- Ca15Sc2Al6Pt (space group C2/m): ML-r²SCAN N(E$_{F}$) 0.568 per eV per atom
- La4SiTeS2 (space group P2/m): ML-r2SCAN+rVV10 atomic volume 28.6 A^3/atom